Surrogate-model predictions for possibly hypothetical materials (not first-principles results):

## magnesium dioxide (MgO$_2$) (space group C2/c)
ML-r2SCAN shifted to the HSE06 gap results
refractive index for 589 nm light polarised parallel to the c-axis: 1.71